These calculated values have been blurred a little, so none is exact.

Entry for a TiSi₂ (010) [Fddd]/In₄Se₃ (010) [Pnnm] stack (remark: this method failed a lab check: a barrier's change between two metals on one substrate): approximate r2SCAN+rVV10 with HSE06 band edges electron barrier = 0.04 eV.
Property: electron barrier; system: the interface between Rh (001) and TiO₂ (110) (rutile type); approximate r2SCAN+rVV10 with HSE06 band edges value: 0.63 eV.
For reference, the approximate r2SCAN with HSE06 band edges electron barrier for Ta₅B₆/GaN (101̄0) (remark: this method failed its lab check) is 1.20 eV.
If approximate r2SCAN+rVV10 with HSE06 band edges is used for a LuS (100) [Fm3̄m]/TmOI (001) [P4/nmm] stack (remark: this method failed a lab check: a barrier's change between two metals on one substrate; 4f levels left out), the resulting electron barrier is about -0.1 eV.
Based on approximate r2SCAN+rVV10 with HSE06 band edges, the electron barrier for the interface between Li (110) and zircon-structured ZrSiO₄ (100) is estimated at 0.79 eV.
For a system consisting of ZrPt₃/Ge (110) (remark: this method failed its lab check), the approximate r2SCAN with HSE06 band edges electron barrier is 0.63 eV.
Our approximate r2SCAN+rVV10 with HSE06 band edges estimate of the electron barrier for Cmcm Fe3Al2Si4(001) on C2/m BiSe2(10-1) (remark: this method failed a lab check: a barrier's change between two metals on one substrate) is about 0.90 eV.
The value we adopt for the approximate r2SCAN with HSE06 band edges electron barrier of ZrSi/CdTe (001) (remark: this method failed a lab check: a barrier's change between two contacts on one III–V crystal; this method failed a lab check: a barrier's change between two nitrides or other such compounds on Si or Ge) is 1.03 eV.
For Mg on GaSb(110) (remark: this method failed a lab check: a barrier's change between two contacts on one III–V crystal; this method failed a lab check: a barrier's change between two nitrides or other such compounds on Si or Ge), we find the approximate r2SCAN with HSE06 band edges electron barrier to be about 0.6 eV.
